Estimates, from a fitted model

# ML-estimated band gap energy [electron-volts]
RbGa2ZnBiTe6, 1.1
LaCoTeO, 0.8
HfSe1.9Au0.1, 1.0
CeSiAsO, 0.8
CeNb3O9, 2.5
R-3c NiCO0.75S2.25, 2.1
Rb2TlNbSe4, 2.1
P-62m Na3Nb3(GdO6)2, 4.1